Estimates, from a fitted model

For each compound: ML-estimated thermal conductivity [W/m·K]; ML-estimated T_m [kelvins]; ML-estimated Debye characteristic temperature [K]; ML-estimated linear coefficient of thermal expansion [10⁻⁶/K]; ML-estimated hardness [HV]
AgSbC6S11: 1.25 571 180 23.4 140
B0.25Ga0.75N: 20.0 1946 710 4.5 1900
CuCoSe2: 5.5 1125 250 10.7 240
Ag3Bi2Cl9 [No. 62]: 0.278 610 140 24.2 47
Ti0.95Ta0.05: 15.6 1748 360 8.8 230
Hf0.1Ti0.907O2: 3.88 1959 650 7.1 900
B2K0.012Na0.288O2.92: 3.90 964 510 18.7 781
BaSrBiS3F: 0.78 1401 230 17.7 180